{"formula": "bilayer CaBr2", "xc": "ML-r2SCAN+rVV10", "remark": "this method failed a lab check", "work of adhesion [J/m^2]": 0.17}
{"formula": "CaGe on O-terminated diamond(111)", "xc": "ML-r2SCAN with HSE06 band edges", "remark": "this method failed a lab check", "electron injection barrier [eV]": 3.8}
{"formula": "Be31PdO32", "sg": "P1", "xc": "ML-r2SCAN meta-GGA", "remark": "without LO-TO splitting", "ω_max(Γ) [cm⁻¹]": 1018}
{"formula": "Pnma HfSi(210) on R-3 MgPSe3(0001)", "xc": "ML-r2SCAN+rVV10 with HSE06 band edges", "remark": "this method failed a lab check", "electron injection barrier [eV]": 1.1}
{"formula": "Nb3Sb2Te5", "sg": "I-43m", "case": "substitutional bismuth on the tellurium site, in the growth that favours it most", "xc": "ML-r2SCAN with HSE06 band edges", "remark": "further charges may be stable", "defect formation energy at mid-gap [eV]": 0.8}
{"formula": "melt-quenched amorphous Ga–W–Se (45 at.% Ga, 12 at.% W and 43 at.% Se)", "xc": "ML-r2SCAN+rVV10", "remark": "a learned potential made the glass", "gravimetric density [g/cm3]": 6.1}
{"formula": "Cu3In2GaO6", "sg": "C2/m", "xc": "ML-r2SCAN+U", "hole effective mass m_h* [m₀]": 2.6}
{"formula": "SiO2", "sg": "P42/n", "case": "(001)-oriented surface", "xc": "ML-r2SCAN meta-GGA", "ionisation energy [eV]": 8.1}
{"formula": "V2Ga5 on top of In2AsP (001)", "xc": "ML-r2SCAN with HSE06 band edges", "remark": "this method failed a lab check", "electron injection barrier [eV]": 0.0}
{"formula": "melt-quenched amorphous Y-Hf-O-N (cation ratio Y:Hf = 54:46, N/(N+O) = 0.41)", "xc": "ML-r2SCAN+rVV10", "remark": "a learned potential made the glass", "gravimetric density [g/cm3]": 7.2}
{"formula": "bilayer Sr3Fe2O5Br2", "xc": "ML-r2SCAN+rVV10", "remark": "this method failed a lab check", "work of adhesion [J/m^2]": 0.32}
{"formula": "SrSc2O4", "sg": "C2/m", "case": "(100) surface, from the bulk band edges", "xc": "ML-HSE06 hybrid DFT", "ionisation energy [eV]": 4.7}
{"formula": "Y2BiN", "sg": "P4/nmm", "xc": "ML-r2SCAN meta-GGA", "shear modulus [GPa]": 35}
{"formula": "BaCd7In4As4S8", "sg": "R3m", "xc": "ML-r2SCAN+rVV10", "E_form [eV/atom]": -0.7}
{"formula": "Sn0.03125Ge0.96875/Ge0.8125Si0.1875 heterojunction on Si0.875Sn0.125(110)", "xc": "ML-HSE06 + SOC", "remark": "this method failed a lab check", "E_v(Ge0.96875Sn0.03125) - E_v(Si0.1875Ge0.8125) [eV]": 0.3}
{"formula": "LaScTeO6", "sg": "Cmcm", "xc": "ML-r2SCAN meta-GGA", "total (electronic + ionic) dielectric constant": 15}